Estimated by a model fitted to DFT

crystal  method  remark  work of separation per unit area [J/m^2]
film of MgCu2-type YPt2(110) on orthorhombic CdP2(100)  ML-estimated r²SCAN+rVV10  this method failed a lab check: work of separation  2.05
film of tetragonal TiAlN2(001) [rock salt (100)] on loellingite FeAs2(101)  ML-estimated r²SCAN+rVV10  this method failed a lab check: work of separation  2.28
film of hexagonal Sc5Ge3(0001) on CdI2-type PdTe2(0001)  ML-estimated r²SCAN+rVV10  -  2.3
film of tetragonal Pd4Se(001) on normal spinel MgIn2S4(100)  ML-estimated r²SCAN+rVV10  this method failed a lab check: work of separation  2.12
film of FeB-type ZrGe(001) on cubic Co2MnSi(110)  ML-estimated r²SCAN+rVV10  -  2.88
film of NaCl-type PaAs(100) on tetragonal BaNb4O6(001)  ML-estimated r²SCAN+rVV10  -  2.28
film of hexagonal MgB2(10-10) on cubic ZrO2(111)  ML-estimated r²SCAN+rVV10  this method failed a lab check: work of separation  2.37
film of cubic LaRh2(111) on cubic YB12(111)  ML-estimated r²SCAN+rVV10  -  4.53